Surrogate-model predictions for possibly hypothetical materials:

We ran ML-r²SCAN on Cs<sub>3</sub>Na<sub>3</sub>Th<sub>3</sub>SF<sub>24</sub> [P-1, #2] and found that its phonon contribution to the static permittivity is 5.5.

When Sr<sub>11</sub>Y<sub>2</sub>Sn<sub>3</sub>O<sub>20</sub> [C2/m, #12] is calculated with ML-r²SCAN, the phonon contribution to the static permittivity is 14.2.

When NbGdO<sub>4</sub> [I4<sub>1</sub>/amd, #141] is calculated with ML-r²SCAN, the phonon contribution to the static permittivity is 9.6.

We ran ML-r2SCAN+U and HSE06 on PtInO(BO<sub>3</sub>) [Pnma, #62] and found that its phonon contribution to the static permittivity is 4.45.

When Na<sub>2</sub>O<sub>3</sub> [R-3c, #167] is calculated with ML-r2SCAN and PBEsol+U, the phonon contribution to the static permittivity is 2.64.

When MnWN<sub>2</sub> [Pbcm, #57] is calculated with ML-r2SCAN and PBEsol+U, the phonon contribution to the static permittivity is 13.3.

When Ca<sub>3</sub>Ga<sub>2</sub>O<sub>6</sub> [I4/mmm, #139] is calculated with ML-r²SCAN, the phonon contribution to the static permittivity is 18.7.

When SrB<sub>5</sub>O<sub>7</sub>F<sub>3</sub> [Cmc2<sub>1</sub>, #36] is calculated with ML-r²SCAN, the phonon contribution to the static permittivity is 2.54.

We ran ML-r2SCAN and r2SCAN+rVV10 on hexagonal potassium antimonide and found that its phonon contribution to the static permittivity is 4.48.

We ran ML-r²SCAN on KTaB2O6 [Cmc21] and found that its phonon contribution to the static permittivity is 7.1.

We ran ML-r²SCAN on Mg<sub>2</sub>NBr [R-3m, #166] and found that its phonon contribution to the static permittivity is 8.1.

We ran ML-r2SCAN and r2SCAN+rVV10 on Bi<sub>4</sub>Te<sub>3</sub>O<sub>3</sub> [Pmc2<sub>1</sub>, #26] and found that its phonon contribution to the static permittivity is 85.

We ran ML-r²SCAN on Ra<sub>2</sub>CaUO<sub>6</sub> [P-1, #2] and found that its phonon contribution to the static permittivity is 14.8.

When BaCaZnO<sub>3</sub> [C2/m, #12] is calculated with ML-r2SCAN and HSE06, the phonon contribution to the static permittivity is 12.2.

When Ca<sub>2</sub>NbP<sub>3</sub> [Cmc2<sub>1</sub>, #36] is calculated with ML-r²SCAN, the phonon contribution to the static permittivity is 5.8.

When LiSr<sub>3</sub>VO<sub>6</sub> [R-3c, #167] is calculated with ML-r2SCAN and HSE06, the phonon contribution to the static permittivity is 24.8.

When Ca<sub>2</sub>LaNbO<sub>6</sub> [Cmc2<sub>1</sub>, #36] is calculated with ML-r²SCAN, the phonon contribution to the static permittivity is 12.6.

When Er4Mg2Sc2Te2Se9 [Cmc21] is calculated with ML-r2SCAN and r2SCAN+rVV10, the phonon contribution to the static permittivity is 8.7.

When CaIn<sub>2</sub>Se<sub>4</sub> [Amm2, #38] is calculated with ML-r²SCAN, the phonon contribution to the static permittivity is 6.7.

We ran ML-r2SCAN+U and PBEsol+U on FeNiSn2O4 [P-4m2] and found that its phonon contribution to the static permittivity is 16.2.

We ran ML-r2SCAN and r2SCAN+rVV10 on CsCdAs [P4/nmm] and found that its phonon contribution to the static permittivity is 6.7.

When Co<sub>2</sub>V<sub>2</sub>O<sub>5</sub>(SO<sub>3</sub>)<sub>2</sub> [P2<sub>1</sub>/m, #11] is calculated with ML-r2SCAN+U and HSE06, the phonon contribution to the static permittivity is 4.7.

We ran ML-r2SCAN+U and HSE06 on Ac<sub>4</sub>V<sub>4</sub>O<sub>11</sub> [Pm, #6] and found that its phonon contribution to the static permittivity is 21.7.

When CuAlP<sub>2</sub>Se<sub>6</sub> [R3, #146] is calculated with ML-r2SCAN and r2SCAN+rVV10, the phonon contribution to the static permittivity is 2.69.

When Cs<sub>2</sub>Mo<sub>3</sub>O<sub>9</sub>(PuO<sub>3</sub>) [P6<sub>3</sub>, #173] is calculated with ML-r²SCAN, the phonon contribution to the static permittivity is 5.8.

When CaCuCoF<sub>6</sub> [P-31c, #163] is calculated with ML-r2SCAN+U and HSE06, the phonon contribution to the static permittivity is 4.6.

We ran ML-r²SCAN on SbO(PO<sub>4</sub>) [C2/c, #15] and found that its phonon contribution to the static permittivity is 4.23.

We ran ML-r²SCAN on BaCaPtO3 [C2/m] and found that its phonon contribution to the static permittivity is 10.9.

When ordered Ga<sub>0.75</sub>Al<sub>0.25</sub>Sb [P-1, #2] is calculated with ML-r²SCAN, the phonon contribution to the static permittivity is 1.25.

We ran ML-r2SCAN and r2SCAN+rVV10 on SrCaMnSb2 [Cmc21] and found that its phonon contribution to the static permittivity is 6.0.

When CsScO<sub>2</sub> [C222<sub>1</sub>, #20] is calculated with ML-r2SCAN and r2SCAN+rVV10, the phonon contribution to the static permittivity is 7.1.

We ran ML-r2SCAN and r2SCAN+rVV10 on molybdenum(VI) oxide [Ama2, #40] and found that its phonon contribution to the static permittivity is 15.9.